These calculated values have been blurred a little, so none is exact.

For Nb on Zr's site next to Y on Zr's site in monoclinic ZrO2 (P21/c), the trap level E$_t$ − E$_v$ (0/1-) at the approximate DFT-HSE06 level of theory is about 3.9 eV.
For W on Hf's site next to a vacancy of Zr in HfZrO4 (Pc, an ordered alloy) (remark: a level of W_Hf–v_Zr may be missing), the trap level E$_t$ − E$_v$ (3-/4-) expected from approximate PBE0 is 4.88 eV.
For reference, the approximate DFT-HSE06 trap level E$_t$ − E$_v$ (0/1-) for Mo on In's site next to a vacancy of In in bixbyite In2O3 (Ia-3) (remark: at or just beyond a band edge in HSE06) is about 2.8 eV.
Turning to a $\mathrm{W_{In}}$-$\mathrm{C_{O}}$ pair in bixbyite In$_2$O$_3$ (Ia-3) (remark: the host may rearrange around C_O–W_In(+8); C_O–W_In(+8) may not be converged; C_O–W_In(+7) has rearranged away from the named sites; the host may rearrange around C_O–W_In(+7); C_O–W_In(+7) may not be converged; a level of C_O–W_In may be missing), the approximate DFT-HSE06 trap level E$_t$ − E$_v$ (8+/7+) amounts to -0.33 eV.
Entry for a $\mathrm{V_{Al}}$-$\mathrm{Sr_{La}}$ pair in rhombohedral perovskite LaAlO$_3$ (remark: the host may rearrange around Sr_La–v_Al(+1); a lower state of Sr_La–v_Al(+1) may be missing; the host may rearrange around Sr_La–v_Al(0)): approximate DFT-HSE06 trap level E$_t$ − E$_v$ (1+/0) = about 0.63 eV.
Turning to a $\mathrm{C_{N}}$ center in hexagonal BN, the approximate PBE0 trap level E$_t$ − E$_v$ (1+/0) amounts to about 0.3 eV.
Based on approximate DFT-r2SCAN, the trap level E$_t$ − E$_v$ (6+/4+) for a $\mathrm{V_{O}}$-$\mathrm{N_{O}}$ pair in monoclinic ZrO$_2$ (P2$_1$/c) (remark: N_O–v_O(+6) may not be converged) is estimated at about 0.14 eV.
For the trap level E$_t$ − E$_v$ (1+/0) for a $\mathrm{N_{O}}$-$\mathrm{F_{O}}$ pair in zircon-type HfSiO$_4$, the approximate DFT-HSE06 value is about 2.25 eV.
For a $\mathrm{V_{Mo}}$-$\mathrm{V_{Mo}}$ pair in 2H-MoS$_2$ (remark: v_Mo–v_Mo(-1) can rearrange into a lower defect; v_Mo–v_Mo can rearrange into a lower defect; the host may rearrange around v_Mo–v_Mo(-1)), the trap level E$_t$ − E$_v$ (0/1-) expected from approximate DFT-r2SCAN is about 0.16 eV.
For a $\mathrm{S_{O}}$-$\mathrm{Be_{Ga}}$ pair in beta-Ga$_2$O$_3$, the trap level E$_t$ − E$_v$ (1+/1-) expected from approximate PBE0 is about 2.03 eV.
For a $\mathrm{Zr_{Al}}$-$\mathrm{La_{Al}}$ pair in corundum (Al$_2$O$_3$) (remark: some electrons of La_Al–Zr_Al(-2) may be the host's own), the trap level E$_t$ − E$_v$ (1-/2-) expected from approximate DFT-HSE06 is 7.43 eV.
For a $\mathrm{Se_{Si}}$-$\mathrm{Sb_{Si}}$ pair in diamond cubic Si, the trap level E$_t$ − E$_v$ (2+/1+) at the approximate DFT-r2SCAN level of theory is 0.16 eV.
The approximate DFT-HSE06 value of the trap level E$_t$ − E$_v$ (0/1-) for a $\mathrm{F_{i}}$-$\mathrm{F_{O}}$ pair in m-ZrO$_2$ (remark: F_O–F_i can rearrange into a lower defect) is about 5.03 eV.
The approximate DFT-r2SCAN data give the trap level E$_t$ − E$_v$ (0/1-) for a $\mathrm{Ta_{Zr}}$-$\mathrm{La_{Zr}}$ pair in monoclinic ZrO$_2$ as 4.1 eV.
For a system consisting of Ga on Zn's site next to interstitial H in wurtzite ZnO (P63mc) (remark: at or just beyond a band edge in HSE06), the approximate DFT-HSE06 trap level E$_t$ − E$_v$ (2+/0) is 2.4 eV.
The table lists the approximate PBE0 trap level E$_t$ − E$_v$ (0/2-) for a $\mathrm{V_{N}}$-$\mathrm{C_{B}}$ pair in h-BN (remark: C_B–v_N can rearrange into a lower defect) as 4.7 eV.
The trap level E$_t$ − E$_v$ (1+/0) obtained with approximate DFT-HSE06 for a $\mathrm{Bi_{Si}}$ center in Si-I is 1.10 eV.
